Values estimated by a neural network for possibly hypothetical materials:

Calculations on K4Li2Th3Br12Cl6 (C2/m, #12) with ML-r²SCAN and r²SCAN+rVV10 yield an electronic contribution to the dielectric constant of 2.94.

Calculations on Na5ZrMn15NbO5F42 (Imm2, #44) with ML-PBEsol+U yield an electronic contribution to the dielectric constant of 3.14.

With ML-r²SCAN and r²SCAN+rVV10, we obtain for ordered GaSb0.5P0.5 (P-4m2, #115) an electronic contribution to the dielectric constant of 12.4.

Calculations on Sr2CdO2Br2 (P21, #4) with ML-r2SCAN yield an electronic contribution to the dielectric constant of 3.52.

With ML-r2SCAN, we obtain for K4Gd3YSi4O16 (Pnma, #62) an electronic contribution to the dielectric constant of 3.01.

With ML-r2SCAN, we obtain for NaSbSe3 (Pnma, #62) an ε_∞ (r2SCAN) of 10.2.

With ML-r²SCAN and r²SCAN+rVV10, we obtain for LaPrBiAsS6 (Cc, #9) an electronic contribution to the dielectric constant of 8.1.

With ML-r²SCAN and r²SCAN+rVV10, we obtain for Mg3IO6 (R-3) an electronic contribution to the dielectric constant of 3.50.